Machine-learning estimates for materials that may not exist (not first-principles results).

| compound | symmetry | theory | result |
|---|---|---|---|
| TiYO3 | Cc, monoclinic | ML-r2SCAN+U | Debye temperature of the mean phonon frequency 661 K |
| In2IrPd | Cmcm, orthorhombic | ML-rev-vdW-DF2 | density 12.9 g/cm³ |